Estimates, from a fitted model

# ML-estimated Debye temperature Θ_D [K]; ML-estimated total thermal conductivity [W m⁻¹ K⁻¹]; ML-estimated melting point [K]
CeCr4Sn8 is 247 3.8 1144
Ce2Au2SiSb is 214 1.5 1536
HfIn4Pt2 is 232 18 1437
AgTe2 (space group Pa-3) is 162 7.5 799
NNi6W6 is 413 10 1936
AlIn2Ti5 is 355 3.7 1643
Sr2YMoO6 is 463 2.5 2246
LuPbPt is 195 12 1633
Re2P3 is 468 19 1902
Dy7Ge12Ni4Ru is 312 9 1507
Ta0.08Co0.92 is 410 28 1601
GaMnRh (space group Pnma) is 338 12 1411
BaTe2SiC is 171 1.4 1249
Ce2Pr is 136 7.6 947
Au3BSr is 175 21 1300
Rh2Sc is 347 22 1933
Ge0.04Ir0.96 is 389 72 2468
IrMn3Sb is 294 7.1 1457
Mn2Si2Zr is 526 13 1979
Mn3CoSi0.58Ge0.42 (space group P213) is 485 5.2 1483
Ag8GeP2S11 is 201 0.32 1002
SnSrZn is 262 2.5 1237
V5Fe is 449 30 1803
Sr8Ga1.23Si44.77 is 445 9 1220
GdDyYRu3 is 243 29 1664
F7RbSrZn2 is 326 1.4 1112
ScAsPd is 324 4.2 1713
Eu3GdS4 is 269 2.3 2240
Re7V3 is 343 15 2444
GeV is 480 7.2 1613
Co0.6Mn0.4 is 437 35 1616
NiPd6V is 320 27 1470